Pd3Sn on InGaP2(110) / ML-r²SCAN with HSE06 band edges (remark: this method failed a lab check) / barrier height ΦBn: 0.89 eV
Pd contact on SiGe(110) / ML-r²SCAN with HSE06 band edges (remark: this method failed a lab check) / barrier height ΦBn: 0.77 eV
InBi contact on c-BN(110) / ML-r²SCAN with HSE06 band edges (remark: this method failed a lab check) / barrier height ΦBn: 2.26 eV
YIr₂ contact on ZnS(001) / ML-r²SCAN with HSE06 band edges (remark: this method failed a lab check) / barrier height ΦBn: 0.85 eV
ScSi contact on F-terminated diamond(100) / ML-r²SCAN with HSE06 band edges (remark: this method failed a lab check) / barrier height ΦBn: 0.44 eV
Ni₃Sn₄ contact on BeTe(001) / ML-r²SCAN with HSE06 band edges (remark: this method failed a lab check) / barrier height ΦBn: 1.82 eV
Pd3Pb on InP(110) / ML-r²SCAN with HSE06 band edges (remark: this method failed a lab check) / barrier height ΦBn: 0.40 eV
ScNi₂Ga contact on Ga₂AsSb(110) / ML-r²SCAN with HSE06 band edges (remark: this method failed a lab check) / barrier height ΦBn: -0.11 eV